Neural-network predictions for materials that may not exist.

ML-r2SCAN+D3 predicts that Ga13Sb33Te54 glass (remark: a learned potential made the glass) has a ΔEf of -0.07 eV/atom.
ML-RPBE gives rhombohedral CeMo6O8(11-20) surface in #148 a DFT-RPBE adsorption energy E_ads of O of -0.33 eV.
ML-r2SCAN+U gives AlGeSbO6 in P42nm an electron band mass of 0.32 m_0.
ML-r²SCAN predicts that Ti7Be2VO7 in P21 has a heat of formation of -2.32 eV/atom.
ML-r2SCAN+rVV10 gives amorphous Ti76Nb24 oxide (remark: a learned potential made the glass) a Young's modulus E of 109 GPa.
ML-r²SCAN predicts that tetragonal YRhGa3Ge in #107 has a heat of formation of -0.63 eV/atom.
ML-r²SCAN predicts that hexagonal NPt(11-24) surface in #194 has a work function Φ of 5.49 eV.
ML-r²SCAN gives Co62La23Nb15 glass (remark: a learned potential made the glass; the modulus is about 15% above a fully relaxed glass's) a Young's modulus E of 67 GPa.
ML-HSE06+SOC predicts that the In0.125Al0.625Ga0.25N/MgZnO (6.25% Mg) heterojunction, pseudomorphic on GaN(0001) (remark: this method failed a lab check) has a band offset CBM(Mg0.0625Zn0.9375O) − CBM(In0.125Al0.625Ga0.25N) of -0.62 eV.
ML-HSE06+SOC predicts that the In0.5Ga0.5As0.9375Sb0.0625/In0.4375Al0.4375Ga0.125As heterojunction, pseudomorphic on InP(001) (remark: this method failed a lab check) has a band offset VBM(In0.5Ga0.5As0.9375Sb0.0625) − VBM(In0.4375Al0.4375Ga0.125As) of 0.31 eV.
ML-r2SCAN+rVV10 with HSE06 band edges gives the interface between Al(111) and NaTaO3(120) an n-SBH of -0.17 eV.
ML-HSE gives triclinic Ag2AlAsS4 in #1 an estimated band gap of 2.28 eV.
ML-r2SCAN+rVV10 gives rhombohedral AgNbBr6 in #148 an electron band mass of 1.28 m_0.
ML-r²SCAN predicts that a solid solution of thallium in tantalum at a temperature of 800 K has a GB segregation free energy of -0.51 eV.
ML-r²SCAN predicts that Mg9Sc3MnNb16Ru3 in C2/m has an estimated band gap of 0.00 eV.
ML-r²SCAN predicts that a TiC contact on N-terminated diamond(110) has an interfacial energy of 4.56 J/m2.